Estimated by a model fitted to DFT

gallium nitride, cobalt–yttrium defect pair (Co_i–Y_Ga) by estimated DFT-HSE06 → E_bind (EF at midgap, positive if bound) 0.23 eV
rutile germania, tungsten–aluminum defect pair (W_Ge–Al_Ge) by estimated DFT-HSE06 → E_bind (Al_Ge⁻¹ + W_Ge⁺¹ → (Al_Ge–W_Ge)⁰, positive if bound) 0.49 eV
zinc oxide, manganese–zirconium defect pair (Mn_i–Zr_Zn) by ML-estimated DFT-HSE06 → E_bind (Zr_Zn⁺² + Mn_i⁺¹ → (Zr_Zn–Mn_i)⁺³, positive if bound) -0.93 eV
θ-aluminum oxide, vacancy–yttrium defect pair (V_Al–Y_Al) by ML-predicted DFT-HSE06 → E_bind (Y_Al⁰ + V_Al⁻³ → (Y_Al–V_Al)⁻³, positive if bound) 0.45 eV
3C-silicon carbide, germanium–gold defect pair (Ge_Si–Au_C) by estimated DFT-HSE06 → E_bind (Au_C⁻² + Ge_Si⁰ → (Au_C–Ge_Si)⁻², positive if bound) 0.12 eV
cubic indium(III) oxide, gallium–calcium defect pair (Ga_In–Ca_In) by ML-DFT-HSE06 → E_bind (Ca_In⁻¹ + Ga_In⁰ → (Ca_In–Ga_In)⁻¹, positive if bound) 0.07 eV
hexagonal lanthana in P-3m1, yttrium–phosphorus defect pair (Y_La–P_La) by ML-DFT-HSE06 → E_bind (P_La⁻² + Y_La⁰ → (P_La–Y_La)⁻², positive if bound) 0.23 eV
indium phosphide, tantalum–tin defect pair (Ta_In–Sn_In) by surrogate DFT-HSE06 → E_bind (Sn_In⁺¹ + Ta_In⁺² → (Sn_In–Ta_In)⁺³, positive if bound) -0.58 eV
rutile tin dioxide, selenium–nitrogen defect pair (Se_O–N_O) by surrogate DFT-HSE06 → E_bind (N_O⁰ + Se_O⁺² → (N_O–Se_O)⁺², positive if bound) 1.16 eV
h-BN, B on N's site next to Cu on B's site by ML-predicted DFT-HSE06 → E_bind (neutral defects, positive if bound) 3.81 eV
wurtzite AlN in P63mc, Li on Al's site next to Sr on Al's site by surrogate DFT-HSE06 → E_bind (neutral defects, positive if bound) 1.58 eV
α-quartz silica, nitrogen–carbon defect pair (N_i–C_O) by estimated DFT-HSE06 → E_bind (C_O⁰ + N_i⁻¹ → (C_O–N_i)⁻¹, positive if bound) 1.98 eV